Estimates, from a fitted model

compound | ML-estimated bulk modulus K [GPa]
BaF3Rb = 38
CdF7KZn2 = 68
AlCuH4Se4Cl = 22
Br2Fe3Te2 = 22
LaMn0.6Ga0.4O3 = 160
HgSe0.88S0.12 = 56
Ti0.9Ga0.1O2 = 200
TaIO2 = 69
Ta0.92W0.08 = 210
Fe2As0.98Pt0.02 = 160
O3TaTi = 190
N3Ni7 = 210
AsCd2Ga7Se11 = 45
Ca2EuO6Ru = 130
KAs5 = 16
GaK3S = 17